ML estimates for real and hypothetical materials:

When Y4Si3H4Br4F10 (C2/m) is calculated with ML-HSE06 hybrid DFT, the estimated bandgap is 2.93 eV.